crystal & space group & functional & spectral reflectance R(λ) at 650 nm [%] \\
\hline
HfTa$_4$Rh$_8$ & I4/mmm, #139 & ML-r2SCAN & 53.4 \\